1. ZrSe<sub>2</sub>S [P2<sub>1</sub>/m, no. 11], (001) facet: ML-r2SCAN meta-GGA E<sub>vac</sub> − E<sub>VBM</sub> 5.8 eV
2. OsSbO [P21/c], (100) surface: ML-r2SCAN+rVV10 E<sub>vac</sub> − E<sub>VBM</sub> 4.7 eV
3. Tl9AlTi3O12 [P21], (100) surface: ML-r2SCAN meta-GGA E<sub>vac</sub> − E<sub>VBM</sub> 5.1 eV
4. silver ferrite [P2<sub>1</sub>/c, no. 14], (111) facet: ML-r2SCAN meta-GGA E<sub>vac</sub> − E<sub>VBM</sub> 5.3 eV